Surrogate-model predictions

[ML-estimated HSE06] polar orthorhombic HfO2, one Fe atom in an interstitial position as a nearest neighbour of substitutional Ta on the Hf site (remark: shallow levels aren't counted): position of the -1/-3 level above the VBM = 5.21 eV
[ML-HSE06] wurtzite AlN [P63mc], nearest-neighbour configuration of the Sn_Al substitutional defect and Sb at a site normally held by Al (remark: shallow levels aren't counted): transition level above valence band (-1/-2) = 5.55 eV